Estimated by a model fitted to DFT

{"formula": "diamond cubic Si", "sg": "Fd-3m", "case": "nearest-neighbor pair of Pd at a Si site and In replacing a Si atom", "xc": "ML-HSE06", "remark": "shallow levels aren't counted", "thermodynamic charge transition level (0/-1) from the valence band [eV]": 0.76}
{"formula": "zinc-blende ZnSe", "case": "single Sr atom replacing Zn as a nearest neighbour of H at an interstitial site", "xc": "surrogate HSE06", "remark": "shallow levels aren't counted", "position of the +1/-1 level above the VBM [eV]": 1.76}
{"formula": "HfZrO4", "sg": "Pc", "case": "nearest-neighbor pair of a hafnium atom at an interstitial site and cadmium replacing a zirconium atom, an ordered alloy", "xc": "surrogate HSE06", "remark": "shallow levels aren't counted", "transition level for -2/-3 relative to the VBM [eV]": 5.28}
{"formula": "polar orthorhombic HfO2", "case": "single Se atom replacing O in the first coordination shell of C at a site normally held by O", "xc": "surrogate HSE06", "remark": "shallow levels aren't counted", "transition level above valence band (+2/0) [eV]": 3.06}
{"formula": "α-Al2O3", "case": "substitutional P on the Al site and Mn at an interstitial site on neighbouring sites", "xc": "ML-predicted HSE06", "binding energy of the pair in charge state -3 [eV]": 2.71}
{"formula": "bixbyite In2O3", "sg": "Ia-3", "case": "Cu_In-Ga_In complex", "xc": "estimated HSE06", "remark": "shallow levels aren't counted", "ε(-1/-2) measured down from the conduction band edge [eV]": 0.7}
{"formula": "monoclinic ZrO2", "case": "one N atom in an interstitial position adjacent to a vacancy left by a missing Zr atom", "xc": "estimated HSE06", "remark": "shallow levels aren't counted", "E(-5/-6) − E_VBM [eV]": 4.49}
{"formula": "fluorite CaF2", "case": "N on F's site next to Si on Ca's site", "xc": "ML-HSE06", "binding energy for N_F(+3) + Si_Ca(+2) → N_F–Si_Ca(+5) [eV]": -0.43}
{"formula": "hexagonal La2O3", "sg": "P-3m1", "case": "Si_O substitutional defect next to Na substituting for La", "xc": "ML-predicted HSE06", "binding energy (positive if they attract) (Na_La(-2) + Si_O(+2) → Na_La–Si_O(0)) [eV]": 1.62}
{"formula": "beta-Ga2O3", "sg": "C2/m", "case": "first-neighbour pair formed by Mo on the Ga sublattice and Ga at an interstitial site", "xc": "ML-estimated HSE06", "remark": "shallow levels aren't counted", "(+2/+1) level measured from the valence band maximum [eV]": 3.64}
{"formula": "4H-SiC", "case": "Ge on Si's site next to O on Si's site", "xc": "ML-predicted HSE06", "binding energy of the pair in charge state -1 [eV]": 0.26}
{"formula": "wurtzite GaN", "case": "Ni_i defect as a nearest neighbour of Sn substituting for Ga", "xc": "surrogate HSE06", "binding energy of the pair in charge state +2 [eV]": -0.62}
{"formula": "α-quartz SiO2", "case": "nitrogen at an oxygen site paired with substitutional antimony on the silicon sublattice", "xc": "ML-estimated HSE06", "binding energy of the -2 complex [eV]": -0.45}
{"formula": "TiSi2", "sg": "Fddd", "case": "vacancy-assisted S on Si sites (with V_Si), C54", "xc": "ML-predicted r2SCAN", "migration barrier [eV]": 0.97}
{"formula": "wurtzite ZnO", "sg": "P63mc", "case": "one Ga atom in place of a host O atom and the Zn_i defect side by side", "xc": "ML-HSE06", "remark": "shallow levels aren't counted", "transition level above valence band (+3/+1) [eV]": 0.7}
{"formula": "zinc-blende InP", "case": "Sc_In substitution beside a Re_In substitution", "xc": "estimated HSE06", "charge-neutral pair binding energy [eV]": 0.04}
{"formula": "zinc-blende GaAs", "case": "interstitial F paired with W occupying one Ga site at nearest-neighbour distance", "xc": "estimated HSE06", "remark": "shallow levels aren't counted", "position of the +1/0 level above the VBM [eV]": 0.64}
{"formula": "w-AlN", "case": "C on N's site next to Cl on N's site", "xc": "surrogate HSE06", "complex binding energy for total charge +2 [eV]": 0.23}
{"formula": "MgO", "sg": "Fm-3m", "case": "interstitial B diffusion, rock-salt, charge +1", "xc": "ML-estimated r2SCAN", "migration barrier [eV]": 1.67}